Predictions of a model fitted to DFT for possibly hypothetical materials (not calculations):

## La₇Zn₁₄Ga₈Ni₇Ag₂ [Imm2, #44]
ML-DFT (r2SCAN) results
estimated bandgap: 0.00 eV

## amorphous W-B-Ni alloy (10 at.% B and 2 at.% Ni, balance W)
ML-DFT (r2SCAN) results
remark: a learned potential made the glass
formation energy per atom (E_form): 0.32 eV per atom

## NiBeO2 [Pmc21], (110) surface
ML-DFT (r2SCAN) results
ionization potential: 5.08 eV

## a-In-Te-Si (35 at.% Te and 28 at.% Si, balance In)
ML-DFT (r2SCAN) results
remark: a learned potential made the glass
ε(0): 24.8

## CaWO₄(112) [I4₁/a] covered by ZnGeP₂(110) [I4̄2d]
ML-r2SCAN+rVV10 results
remark: this method failed a lab check
work per unit area to separate the interface into two free surfaces: 0.75 J/m²

## χ-phase Mo₅Re₂₄
ML-DFT (r2SCAN) results
estimated bandgap: 0.00 eV

## Ti [P6/mmm, #191], dilute Hf impurity
ML-DFT (r2SCAN) results
solution energy E_sol (elemental solute reference): 0.16 eV

## amorphous silicon lanthanum magnesium oxide (Si₀.₆₂La₀.₃₅Mg₀.₀₃O₁.₇₉₅)
ML-DFT (r2SCAN) results
remark: a learned potential made the glass
estimated Eg including tail states: 4.55 eV

## interface of β-Ga₂O₃ with β-AlGaO₃ on a (001) β-Al₀.₂₅In₀.₂₅Ga₁.₅O₃ substrate
an ML model of a dielectric-dependent hybrid+SOC results
remark: this method failed a lab check
valence band offset (β-Ga₂O₃ relative to β-AlGaO₃): 0.11 eV

## Al₃Sc(111) on a zircon-type HfSiO₄(101) substrate
ML-r2SCAN+rVV10 with HSE06 band edges results
electron injection barrier: 2.88 eV

## C12H14Ge4O4Zn [C2/c]
ML-r2SCAN+rVV10 results
estimated bandgap: 3.73 eV

## Bi₃AsSe₃ [P2₁/m, #11]
ML-r2SCAN+D4 results
enthalpy of formation: -0.26 eV per atom

## BL Mo₆AgTe₆
ML-r2SCAN+rVV10 results
remark: this method failed a lab check
energy per unit area required to separate the layers: 0.348 J/m²

## a-Si₃₀.₇Al₃.₈O₆₂.₂N₃.₃
ML-r2SCAN with HSE06's shift results
remark: a learned potential made the glass; this method failed a lab check
estimated Tauc band gap: 6.88 eV

## amorphous SiO₂/HfO₂ with a mixed-oxide dipole layer (75% Na, 25% W)
ML-DFT (r2SCAN) results
remark: a learned potential made the glass; this method failed a lab check; the HfO2 is largely crystalline
Vt shift: -1.351 V

## Sr₆Ca₂Si₂BiN₇ [Cmm2, #35]
ML-r2SCAN, quasi-harmonic to first order results
direction-averaged linear expansion coefficient αL(300 K) computed with the r2SCAN functional: 11.1 10⁻⁶/K